Estimated by a model fitted to DFT

crystal, space group, case, method, result
rock-salt TiN, -, vacancy-assisted Mo on N sites (with V_N), ML-r2SCAN, migration barrier 3.74 eV
C, -, "Cr in interstitial configuration carrying total charge +1, diamond-cubic", ML-estimated r2SCAN, long-range migration barrier 2.16 eV
ZrO2, P42/nmc, "vacancy-assisted Ni on Zr sites (with V_Zr) carrying total charge -2, tetragonal", surrogate r2SCAN, migration energy 3.21 eV
zinc-blende ZnSe, -, "substitutional W on the Zn sublattice diffusing with a Zn vacancy, q = -2", surrogate HSE06, migration enthalpy 1.82 eV
CdTe, F-43m, "N migration by the interstitial mechanism, zinc-blende, charge +1", ML-r2SCAN, migration barrier 0.86 eV
SiC, -, "Co_i [0], 3C", surrogate HSE06, migration barrier 1.57 eV
GeO2, P42/mnm, "interstitially diffusing N, q = +3, rutile", ML-estimated r2SCAN, rate-limiting migration barrier 1.27 eV
Al2O3, C2/m, "Sn migration by the interstitial mechanism, θ-phase, charge +2", estimated r2SCAN, long-range migration barrier 1.18 eV
Y3Al5O12, -, "Fe atom at an interstitial site, q = 0, garnet", estimated HSE06, migration barrier 0.59 eV
rock-salt TiC, -, substitutional As on the C sublattice diffusing with a C vacancy, estimated r2SCAN, migration barrier 4.48 eV
zinc-blende GaP, -, As_P–V_P complex in the -1 charge state, ML-predicted r2SCAN, kinetic barrier to long-range diffusion 2.74 eV
Ga2O3, -, "Fe_i in the +4 charge state, β-phase", surrogate HSE06, rate-limiting migration barrier 0.93 eV